Surrogate-model predictions for materials that may not exist (not calculations).

[ML-r2SCANh] HgGa4As4S (Cm): static ε_r = 14.3
[ML-r2SCAN and PBEsol+U] tetragonal BaO6SrTi2 (P4mm): static ε_r = 80